# Approximate values from a learned model (not simulated directly)

At the ML-r2SCAN meta-GGA level, the a-SiO$_{2}$/a-HfO$_{2}$ heterostructure with a ternary oxide interlayer of 75 cation% Li and 25 cation% Ta (remark: a learned potential made the glass; this method failed a lab check; the HfO2 is largely crystalline) shows a gate threshold voltage shift of -0.82 V.
At the ML-r2SCAN meta-GGA level, Mg$_{3}$PdO$_{2}$(BO$_{3}$)$_{2}$ (C2/m) shows an estimated bandgap energy of 1.8 eV.
According to ML-r2SCAN meta-GGA, Zn$_{2}$SrF$_{6}$ (Pm$\bar{3}$m) has an electron effective mass m* of 0.5 m_e.
According to ML-HSE06 hybrid DFT, the (110) surface of InSb (indium(III) antimonide) (F$\bar{4}$3m) (from the bulk band edges) has an IP of 4.8 eV.